PrCuLa intermetallic (P-62m, hexagonal) / ML-r2SCAN / interband ε2 (1.5 eV): 28.4
AgCuPdTe$_4$ (Pmmm, orthorhombic) / ML-r2SCAN+rVV10 / interband ε2 (1.5 eV): 24.6
scandium telluride ScTe$_3$ (Cmcm, orthorhombic) / ML-r2SCAN+rVV10 / interband ε2 (1.5 eV): 8.8
ZnGa$_3$ intermetallic (Pmm2, orthorhombic) / ML-r2SCAN / interband ε2 (1.5 eV): 44.3
BaMgAg3 (P63/mmc) / ML-r2SCAN / interband ε2 (1.5 eV): 19.3
ScZr$_2$Co intermetallic (Immm, orthorhombic) / ML-r2SCAN / interband ε2 (1.5 eV): 25.6
Pd$_4$AgAu$_5$ intermetallic (P4/mmm, tetragonal) / ML-r2SCAN / interband ε2 (1.5 eV): 21.3
Mg6Ga3Fe2Pt (P-1) / ML-r2SCAN / interband ε2 (1.5 eV): 30.9